Estimates, from a fitted model

# ML-estimated T_m [K]; ML-estimated average atomic volume [Å³ per atom]
Al6P5 = 2200, 20.5
Br6Rb2Zr (Fm-3m, #225) = 1000, 34.0
Cs4I16Pd5 = 660, 40.3
Cu6GeMoS8 (F-43m, #216) = 1200, 18.74
BaNaAsSe4 = 930, 29.4
HfZr2 = 2000, 23.0
Br12Te2Zr = 530, 34.7
CdO8Re2 = 880, 17.30
O17Pb2W5Zn3 = 1400, 12.63
BiHf = 1700, 24.6